Formula, Theory, Valence-band offset (AlInAs2 minus BaAgSb) [eV]
AlInAs2(100) [P-4m2] [zincblende (110)]/BaAgSb(10-12) [P63/mmc] heterostructure, ML-r2SCAN+rVV10 with HSE06 band edges, -0.96